Estimated by a model fitted to DFT

With surrogate r2SCAN, we obtain for C atom at an interstitial site in charge state -2 in zinc-blende ZnSe a diffusion barrier of 1.01 eV.
Calculations on Co_i with charge +2 in ZnS (zinc-blende) with estimated HSE06 yield a rate-limiting migration barrier of 0.54 eV.
Calculations on interstitially diffusing C [+2] in HfO2 [Pca21] (polar orthorhombic) with surrogate HSE06 yield a migration barrier of 1.2 eV.
With ML-r2SCAN, we obtain for Mn migration by the vacancy mechanism in Ti [P63/mmc] (hcp, on Ti's site, paired with a vacancy of Ti) a migration barrier of 0.71 eV.
With surrogate r2SCAN, we obtain for S in interstitial configuration in charge state +2 in Sc2O3 [Ia-3] (bixbyite) a hopping barrier for long-range diffusion of 1.57 eV.
Calculations on Y migration by the interstitial mechanism in Si3N4 [P63/m] (β-phase, charge +3) with estimated HSE06 yield a migration barrier of 0.34 eV.
Calculations on Nb interstitial [+1] in GeO2 [P3121] (α-quartz) with ML-r2SCAN yield a migration barrier of 1.54 eV.
With estimated r2SCAN, we obtain for the interstitial Ti atom, q = +2 in bixbyite In2O3 an energy barrier for diffusion (excluding formation) of 1.66 eV.
Calculations on Ca_Ti bound to a nearest-neighbour Ti vacancy in charge state -6 in anatase TiO2 with ML-r2SCAN yield a migration barrier of 2.23 eV.
With surrogate r2SCAN, we obtain for I substituting O and migrating via a O vacancy in charge state +1 in wurtzite ZnO a migration energy of 2.69 eV.
With estimated HSE06, we obtain for vacancy-mediated N diffusion in SiC [P63mc] (4H, on Si's site, paired with a vacancy of Si, charge 0) an activation energy for migration of 7.13 eV.
With ML-r2SCAN, we obtain for interstitial Hf atoms carrying total charge +1 in zinc-blende BAs a migration barrier of 2.15 eV.